Learned estimates of DFT results (not calculations):

When Fm-3m TiN(100) on P42/nmc ZrO2(001) is calculated with ML-r²SCAN+rVV10 with HSE06 band edges (remark: this method failed a lab check), the Φ$_{Bn}$ is 0.9 eV.

We ran ML-HSE06+SOC on the Si$_{1-x}$Ge$_{x}$ (x = 0.96875)/Si$_{1-x}$Ge$_{x}$ (x = 0.65625) heterojunction on a (110) Ge substrate (remark: this method failed a lab check) and found that its valence-band edge of Si$_{0.03125}$Ge$_{0.96875}$ above that of Si$_{0.34375}$Ge$_{0.65625}$ is 0.2 eV.

When the Zr-Mn-Nb-W compound Zr$_{7}$MnNb$_{2}$W$_{14}$ [R3m, no. 160] is calculated with ML-r2SCAN, the shear modulus is 80 GPa.

We ran ML-r²SCAN with hybrid band edges on amorphous Ti0.6Ba0.4N1.8 on GaN (remark: a learned potential made the glass; this method failed a lab check) and found that its conduction-edge offset (barrier for electrons) is 0.5 eV.